TiAs2O7 (space group Pa-3) by ML-r2SCAN + spin-orbit coupling => VB spin splitting 0.00 meV
Ca2NiOs3Au4 (space group P-4m2) by ML-r2SCAN => maximum Drude plasma frequency 4.00 eV
Ba24CuAg7 (space group C2/m) by ML-r2SCAN => spin polarization ratio at the Fermi energy (absolute value) 5.9 %
La7Pr3Mn7P16Pd7 (space group I4mm) by ML-r2SCAN => smallest principal plasma frequency 0.72 eV
Ir5CuZn6 (space group Cmmm) by ML-r2SCAN => universal anisotropy index A^U 1.79
Rh2V3Al (space group P6_3/mmc) by ML-r2SCAN => interband ε2 at 1.25 eV 45.7
Mn5Ru2 (space group P1) by ML-r2SCAN => saturation magnetic polarisation Js 0.014 T
SiGe3Br8 (space group P-1) by ML-DD-r2SCANH with spin-orbit coupling => minimum direct energy gap less the fundamental gap with the dielectric-dependent hybrid DD-r²SCANH 0.050 eV
ordered Ba0.5Sr0.5Br2 (space group R-3m) by ML-r2SCAN+rVV10 shifted to the HSE06 gap => double refraction at long wavelengths 0.0062
Nb8ZnCr7Cu (space group P4/mmm) by ML-r2SCAN => volume-normalized absorption cross section of a small nanosphere in water (700–1350 nm) 3.97 μm²/μm³
BaIn2Bi2 (space group P-1) by ML-r2SCAN+rVV10 and r2SCAN => hole-polaron binding energy Eb 6.3 meV
UGaAl4 (space group P-62m) by ML-r2SCAN => largest sphere-integrated spin magnetic moment 2.33 μ_B